Values estimated by a neural network for real and hypothetical materials:

[ML-r2SCAN+rVV10] amorphous Ga56Zn27Hf10Sn7 oxide (remark: a learned potential made the glass): ρ = 6.0 g/cm³
[ML-DFT (r2SCAN)] amorphous Ta62Hf34N4 (remark: a learned potential made the glass): ρ = 15.0 g/cm³
[ML-r2SCAN+rVV10] amorphous Ta91N9 oxide (remark: a learned potential made the glass): ρ = 7.2 g/cm³
[ML-r2SCAN+rVV10] amorphous Sn38Te25Se20Ge17 (remark: a learned potential made the glass): ρ = 5.6 g/cm³
[ML-r2SCAN+rVV10] amorphous Ge29Sn9Te62 (remark: a learned potential made the glass): ρ = 5.6 g/cm³
[ML-DFT (r2SCAN)] amorphous Zr64B28Ti8 (remark: a learned potential made the glass): ρ = 6.1 g/cm³
[ML-r2SCAN+rVV10] amorphous Sb48Y45Al7 (remark: a learned potential made the glass): ρ = 5.6 g/cm³
[ML-r2SCAN+rVV10] amorphous TiO2-Ta2O5-ZrO2 (molar ratio 52.6:17:30.4) (remark: a learned potential made the glass): ρ = 5.7 g/cm³
[ML-r2SCAN+rVV10] amorphous Zn45Se45Te10 (remark: a learned potential made the glass): ρ = 5.0 g/cm³
[ML-r2SCAN+rVV10] amorphous Si50La41Ti9 oxide (remark: a learned potential made the glass): ρ = 4.4 g/cm³
[ML-r2SCAN+rVV10] amorphous Se61W22Sb17 (remark: a learned potential made the glass): ρ = 6.4 g/cm³
[ML-r2SCAN+rVV10] amorphous Se39Te34Sb23S4 (remark: a learned potential made the glass): ρ = 5.3 g/cm³